Estimates, from a fitted model

For each compound: ML-estimated band-gap energy [eV]; ML-estimated volume per atom V₀ [Å^3]; ML-estimated melting point [K]
Sn0.6Si0.4Se2: 1.87 27.8 890
AgIrO2: 1.70 13.03 1600
Ba0.603Sr0.067La0.22TiO3: 3.39 12.74 1900
CsTm0.07Cd0.93Cl3: 4.89 29.2 870
AlKI3: 3.39 40.4 580
PrInS3: 1.59 22.5 1400
Al0.11Ga0.89HO2: 5.19 8.47 1200
Li3InV2Se8: 1.29 24.5 930